Estimated by a model fitted to DFT

ML-HSE06 run on monoclinic HfO2 in P21/c, vanadium interstitial defect paired with a K-on-Hf substitution finished: pair binding energy (K_Hf^× + vanadium_i^••• → (K_Hf-vanadium_i)^•••, isolated defects minus complex) = 0.44 eV